Read every value below as a machine-learned estimate of what the stated method would give, not as a calculation or measurement. Some random noise has been added.

ML-estimated HSE06 puts the association energy (energy cost of separating the pair) for neutral pair from neutral constituents for a defect pair of a Sb-on-Ga substitution and W at an interstitial site (Sb_Ga–W_i) in IGZO (P2/m, #10, an ordered alloy) at about 0.48 eV.
In the ML-estimated HSE06 description of the niobium interstitial complexed with the zirconium interstitial in sinoite (N2OSi2), the Eb (neutral defects, positive = bound) is 1.77 eV.
Based on ML-estimated HSE06, the Eb (neutral pair from neutral constituents, > 0 is attractive) for the vacancy-Sr pair (V_As–Sr_B) in cubic BAs is estimated at about 4.6 eV.
Evaluating the E_b (neutral defects, energy cost of separating the pair) for the O_N–Ni_i complex in zinc blende BN with ML-estimated HSE06 gives 2.48 eV.
The ML-estimated HSE06 functional places the binding energy for neutral defects (positive if bound) for the Au–Cu complex (Au_Ga–Cu_Ga) in alpha-GaN at 1.0 eV.
Question: For the complex formed by a Cl substitutional on O and a C substitutional on O (ClO–CO) in bixbyite In2O3, what is the binding energy Eb (neutral pair from neutral constituents, positive = bound) in ML-estimated HSE06? Answer: 1.39 eV.
Entry for N on O's site next to Sn on Hf's site in HfO2 (Pca21): ML-estimated HSE06 pair binding energy (neutral pair from neutral constituents, energy cost of separating the pair) = -0.02 eV.
Method: ML-estimated HSE06; property: pairing energy for neutral defects (positive = bound); structure: H in an interstitial position complexed with Ge incorporated on the Ga sublattice in monoclinic gallium oxide; value: 0.4 eV.
In ML-estimated HSE06, the E_bind for neutral pair from neutral constituents (positive means attraction) associated with the In-S pair (InB–SN) in h-boron nitride is about 3.1 eV.
The ML-estimated HSE06 functional places the association energy (> 0 is attractive) for neutral pair from neutral constituents for a pair made of Pd incorporated on the W sublattice and a W interstitial in 2H-tungsten disulphide at 1.9 eV.
